# Neural-network predictions for known or invented materials (not first-principles results)

| compound | space group | case | method | remark | result |
|---|---|---|---|---|---|
| BaV2O6 | I4/mmm | - | ML-HSE | - | predicted band gap 2.03 eV |
| Cs2InSb2 | Pnma | carbon incorporated on the antimony sublattice (C(Sb)) | ML-r2SCAN+rVV10 with HSE06 band edges | further charges may be stable | transition level above valence band (0/-1) 0.80 eV |
| Ta-Zn-O glass (cation ratio Ta:Zn = 80:20) | - | - | ML-r²SCAN | a learned potential made the glass | static dielectric constant 18.5 |
| BeMgSb4Si2 | I-4 | - | ML-r²SCAN | - | mean lattice thermal conductivity with one isotope of each element at 300 K by the Boltzmann equation in r2SCAN 23.9 W/(m K) |
| wurtzstannite Ag2S4SnZn | - | (230)-oriented surface, from the bulk band edges | ML-r2SCAN+rVV10 | - | ionization energy 5.77 eV |
| Mg2Sc5Te2 | Cmcm | - | ML-r2SCAN+rVV10 | - | plasma frequency 1.78 eV |
| Au4Ga3Sr2Zr | P-4m2 | - | ML-r²SCAN | - | predicted band gap 0.00 eV |
| amorphous Al54Zn39Co7 oxide | - | - | ML-r2SCAN+rVV10 | a learned potential made the glass | formation energy -2.58 eV/atom |
| Al5Au7Y | Imm2 | - | ML-r²SCAN | - | bulk modulus 128 GPa |
| HNbS2 | R3m | - | ML-HSE | - | predicted band gap 2.27 eV |
| Ge2Pd3Ru | Ibam | - | ML-r²SCAN | - | formation energy -0.38 eV/atom |
| BaNbV2O8 | P-3m1 | (0001) surface | ML-GGA-PBEsol | - | work function 2.51 eV |
| Ta3Re4Mo4Pd | P4/mmm | - | ML-r²SCAN | - | predicted band gap 0.00 eV |
| HfTeS (2L) | - | - | ML-r2SCAN+rVV10 | this method failed a lab check | work of separation 0.278 J/m² |
| (Sn0.87Zr0.13)O2 glass | - | - | ML-r2SCAN+rVV10 | a learned potential made the glass | density 6.40 g/cm³ |
| IrRuS4 | P2_1/c | (21-1)-oriented surface | ML-GGA-PBEsol | - | work function 5.15 eV |
| Sb | R-3m | dilute Ir solute | ML-r2SCAN+rVV10 | - | heat of solution from its element 0.82 eV |
| Si-Al-Ta-O glass (cation ratio Si:Al:Ta = 85:12:3) | - | - | an ML model of a learned potential | - | density 2.37 g/cm³ |
| Al3LaSn2 | Cm | - | ML-r²SCAN | - | predicted band gap 0.00 eV |
| Ca3GaNa3P4 | P6_3mc | - | ML-r²SCAN | without LO-TO splitting | highest zone-center phonon frequency 338 cm-1 |
| ScRh3(110) [Pm-3m]/InOF(101) [Fddd] stack | - | - | ML-r2SCAN+rVV10 with HSE06 band edges | this method failed a lab check | electron barrier -0.19 eV |
| InAlBr4 | I4/mcm | (001) surface | ML-r²SCAN | - | ionization energy 6.72 eV |
| Al4CsF16Rb3 | Pm | (210)-oriented surface | ML-r²SCAN | - | surface energy 0.41 J/m2 |
| glassy Mo-Ta-Ni (44 at.% Ta and 8 at.% Ni, balance Mo) | - | - | ML-r²SCAN | a learned potential made the glass | formation energy 0.17 eV/atom |